Machine-learning estimates, not calculations

- hexagonal BaAgSb (11-20)/rhombohedral AlF3 (0001): surrogate r²SCAN+rVV10 work of separation 0.85 J/m^2
- orthorhombic Sn2S3 (001)/chalcopyrite-type CuPN2 (100): surrogate r²SCAN+rVV10 work of separation 1.03 J/m^2
- L12 ThRh3 (100)/trigonal Ag2F (01-11): surrogate r²SCAN+rVV10 work of separation 2.27 J/m^2
- Pm-3m YMg(100) on Fm-3m TbN(100): surrogate r²SCAN+rVV10 (remark: this method failed a lab check: work of separation) work of separation 2.13 J/m^2
- cubic ScPd3 (110)/hexagonal CuScO2 (11-22): surrogate r²SCAN+rVV10 (remark: this method failed a lab check: work of separation) work of separation 2.44 J/m^2
- B27-TiB (001)/tetragonal SrNb4O6 (001): surrogate r²SCAN+rVV10 work of separation 3.03 J/m^2
- cubic V3Si (100)/orthorhombic KAuO2 (001): surrogate r²SCAN+rVV10 (remark: this method failed a lab check: work of separation) work of separation 0.41 J/m^2
- cubic CaSe (100)/tetragonal LuPO4 (110): surrogate r²SCAN+rVV10 work of separation 0.55 J/m^2
- δ-Ni2Si (001)/monoclinic BaBiO3 (111): surrogate r²SCAN+rVV10 (remark: this method failed a lab check: work of separation) work of separation 3.11 J/m^2
- tetragonal Hf3Ge2 (111)/orthorhombic LaRh (010): surrogate r²SCAN+rVV10 work of separation 2.37 J/m^2
- hexagonal Zr3Al3C5 (0001)/tetragonal InGaP2 (112) [zincblende (110)]: surrogate r²SCAN+rVV10 (remark: this method failed a lab check: work of separation) work of separation 2.03 J/m^2
- Cu3Au-type PaIr3 (100)/tetragonal Hf2Si (211): surrogate r²SCAN+rVV10 work of separation 5.47 J/m^2
- Au(001) on Al-ended Ti3AlC2(0001) (312 MAX structure): surrogate r²SCAN+rVV10 (remark: this method has passed no lab check, and failed one on pairs that react) work of separation 3.15 J/m^2
- I4/mcm Mo5Ge3(110) on Fm-3m ZrC(100): surrogate r²SCAN+rVV10 work of separation 3.22 J/m^2
- cubic V3Si (100)/tetragonal BaTiO3 (100): surrogate r²SCAN+rVV10 (remark: this method failed a lab check: work of separation) work of separation 2.56 J/m^2
- I4/mmm In(110) on P-1 CaGe2O5(100): surrogate r²SCAN+rVV10 (remark: this method failed a lab check: work of separation) work of separation 1.1 J/m^2